Machine-learning estimates, not calculations

Q: What does ML-estimated r2SCAN+rVV10 give for La(001) on TiAl-ended Ti3AlC(001) (antiperovskite structure) (remark: this method has passed no lab check, and failed one on pairs that react)?
A: The work of separation is 1.99 J/m^2.

Task: estimate the ML-estimated r2SCAN+rVV10 result for P4/mmm CoPt(100) on Fm-3m Au(110).
Answer: work of separation 3.14 J/m^2